Estimates from a network trained on simulations for materials that may not exist.

Within ML-r2SCAN+U, Ba30FeVO32 (P4/mmm, no. 123) is found to have a ΔE to next CB (same spin) of 0.18 eV. Cd3AsCl3 (Pm, no. 6) was studied in ML-r2SCAN+rVV10 shifted to the HSE06 gap, where its estimated offset of the absorption onset above the band gap equals 0.224 eV. Within ML-r²SCAN, BaIr2In2 (I4/mmm, no. 139) is found to have a lowest principal unscreened plasma frequency of 3.37 eV. KZn2(BO3)F2 (R32, no. 155) was studied in ML-r²SCAN, where its highest infrared-active longitudinal optical mode frequency equals 1353 cm^-1.